ML estimates:

When K2Sc5Ag3S10 in F-43m is calculated with ML-DFT-HSE06, the estimated bandgap energy is 2.14 eV. We ran ML-DFT-r2SCAN on a neutral Si vacancy in Sr3CoSi4 in C2/m (Si-rich) and found that its formation energy is 1.61 eV. When the interchange of one In atom and one Rh atom in tetragonal SmRhIn5 in P4/mmm, No. 123 (charge: 0) is calculated with ML-DFT-r2SCAN, the defect formation energy E_form of a closely spaced antisite pair is 2.48 eV. When HfZrSN2 in P-1 (at 300 K) is calculated with ML-DFT-r2SCAN, the κ_lat without phonon-isotope scattering is 11.3 W/(m·K).